Estimates, from a fitted model

For each compound: ML-estimated refractive index n; ML-estimated bulk modulus B [GPa]
Ca₂SbAlO₆ | 1.87 180
NaGaH₂SiO₅ | 1.57 54
Sc₂WO₆ (P321, trigonal) | 2.21 180
KHgCl₃(H₂O)₂ | 1.64 17
Rb3Au2Br9 | 1.83 13
Na₂InLi₄ClO₄ | 1.70 54
Ba3Y2B4O12 | 1.77 90
NiMoN₂ (P6₃mc, hexagonal) | 3.87 240
Li₂Bi₂Te₂O₉ | 2.12 71
Ba3Be6GdN7 | 2.36 100
Rb₂Mg₂Mo₃O₁₂ | 1.71 32
Ca0.31Sr0.38Mg0.217Co0.093F2 | 1.41 72
KBCl₄ | 1.56 10
BaFe₂Ti₂O₈ | 2.31 130
Ca₀.₃₈₁₁Sr₀.₆₄₈₉Mn₀.₈₄Mg₀.₁₁₅Fe₀.₀₁₅C₂O₆ | 1.69 90
(NH₄)₂PdI₄ | 2.11 12
K₃Al₂SnF₁₁ | 1.45 38
FeSbO2Cl | 2.13 44
ordered Cs₁₀.₅Li₀.₅Cl₆O₃ | 1.64 16
RbAlGeO4 | 1.59 51
Ca₃Co₂Ge₃O₁₂ | 1.93 150
ordered SmIn₀.₄Ga₀.₆O₃ | 2.03 170
GdCuB₅O₁₀ | 1.78 170
YbV₃O₉ (R3̄, rhombohedral) | 1.98 65